Surrogate-model predictions

Ge-I, Feᵢ-As_Ge
functional: ML-HSE06
pairing energy (positive means attraction) for E_F = E_v + E_g/2: -0.06 eV